ML-r2SCAN meta-GGA gives Ca2Mo3O8 (P63mc) a static k value of 13.1. ML-r2SCAN and r2SCAN+rVV10 predicts that rhombohedral SnP2Se6 (R3) has a static k value of 11.9. ML-r2SCAN meta-GGA gives monoclinic CuGaAsO5 (C2/c) a static k value of 12.1. ML-r2SCAN and r2SCAN+rVV10 gives cubic Ba8Ca8MgCd7Sb16 (Pm-3) a static k value of 19.4. ML-r2SCANh gives tetragonal Zr3Te2Mo6O22 (P-42c) a static k value of 14.3. ML-r2SCAN meta-GGA gives melilite-type Er2Be2GeO7 a static k value of 12.2. ML-r2SCAN and HSE06 predicts that Y5Ir2O12 (C2/m) has a static k value of 15.3. ML-r2SCAN and HSE06 predicts that monoclinic AgZn3F8 (Cm) has a static k value of 7.5. ML-HSE06 hybrid DFT predicts that PbTi3O7 (Cc) has a static k value of 62.1. ML-r2SCAN and r2SCAN+rVV10 gives monoclinic K2Rb2CuAs2AuSe8 (C2) a static k value of 9.0. ML-r2SCAN and r2SCAN+rVV10 gives SrLaPTe (R3m) a static k value of 17.7. ML-r2SCAN and r2SCAN+rVV10 predicts that orthorhombic BaLaAgSe3 (Cmcm) has a static k value of 14.8. ML-r2SCAN and HSE06 gives cubic Mn4As6ON12 (I-43m) a static k value of 9.2. ML-r2SCAN meta-GGA gives trigonal ScMnAl10In4O24 (P3m1) a static k value of 11.9. ML-r2SCAN+U and HSE06 predicts that trigonal cadmium titanate (P31m) has a static k value of 37.7. ML-r2SCAN and r2SCAN+rVV10 predicts that tetragonal Be2PoTe (I-42d) has a static k value of 9.2. ML-r2SCAN meta-GGA predicts that Ni14CdZnO16 (P4/mmm) has a static k value of 13.5. ML-r2SCAN meta-GGA gives SrTm2O4 (Pmmn) a static k value of 16.4. ML-r2SCAN and r2SCAN+rVV10 predicts that monoclinic NaAlSe2 (C2/c) has a static k value of 9.3. ML-r2SCAN+U and HSE06 predicts that rhombohedral Bi7ScMo6O30 (R-3) has a static k value of 30.3. ML-r2SCAN meta-GGA gives rhombohedral Sr3Mg15Te6P8 (R-3m) a static k value of 14.5. ML-r2SCAN+U and HSE06 gives orthorhombic HfZn2SnF12 (Cmcm) a static k value of 6.8. ML-r2SCAN and HSE06 predicts that monoclinic Np(PO4)F (P21/c) has a static k value of 11.0. ML-r2SCAN meta-GGA predicts that hexagonal Ca2Ge5Ti3O18 (P-6) has a static k value of 18.6.